Estimates, from a fitted model

ML-estimated highest zone-centre phonon frequency [cm^-1]:
Li$_{2}$CdGeTe$_{4}$ = 350
Te$_{3}$P$_{2}$ = 330
NaP(SiO$_{3}$)$_{2}$ = 1200
Fe$_{2}$O$_{4}$Pd = 670
huntite-type EuAl$_{3}$B$_{4}$O$_{12}$ = 1300
Rb2ReI6 = 190
LiLaO2 = 560
Mg0.75Zn2.25P2S8 = 600